Q: What does ML-r²SCAN give for the Hf4Si5B2W2 (10-10) surface (space group No. 189)?
A: The surface formation energy is 2.09 J/m^2.

Task: estimate the ML-r²SCAN result for the GeNbO3F (010) surface (space group No. 33).
Answer: surface formation energy 0.29 J/m^2

Task: estimate the ML-r²SCAN result for the (10-14) surface of Ba2HfIrO6 (space group P63/mmc).
Answer: surface formation energy 1.37 J/m^2

Task: estimate the ML-r²SCAN result for the (001) surface of Zr3HfW4N8 (zirconium hafnium tungsten nitride) (space group No. 6).
Answer: surface formation energy 2.23 J/m^2

Task: estimate the ML-r²SCAN result for the (110) surface of Ba2CrIrO6 (barium chromium iridium oxide) (space group No. 225).
Answer: surface formation energy 1.29 J/m^2

Task: estimate the ML-r2SCAN+rVV10 result for the (8-3-52) surface of In2WN4 (indium tungsten nitride) (space group No. 148).
Answer: surface formation energy 1.41 J/m^2

Q: What does ML-r²SCAN give for the (001) surface of SrSe3 (space group P-421m)?
A: The surface formation energy is 0.39 J/m^2.

Task: estimate the ML-r²SCAN result for the (100) surface of Mg-Ga-Sn compound Mg5GaSn2 (space group No. 140).
Answer: surface formation energy 0.60 J/m^2

Task: estimate the ML-r²SCAN result for the PdTe15O32 (110) surface (space group No. 5).
Answer: surface formation energy 0.43 J/m^2

Q: What does ML-r²SCAN give for the (11-22) surface of Y2AsBTe (space group P63/mmc)?
A: The surface formation energy is 0.99 J/m^2.

Task: estimate the ML-r²SCAN result for the (001) surface of Ba2CaB2S6 (space group C2/m).
Answer: surface formation energy 0.33 J/m^2

Task: estimate the ML-r²SCAN result for the (314) surface of Hf-Ir-Ga compound HfIr5Ga2 (space group No. 139).
Answer: surface formation energy 2.25 J/m^2